Values estimated by a neural network for materials that may not exist (not simulated directly)

P63/mmc V2AlC(0001) on Cmcm V2B3(010) was studied in ML-r2SCAN+rVV10, where its contact potential equals 0.68 eV.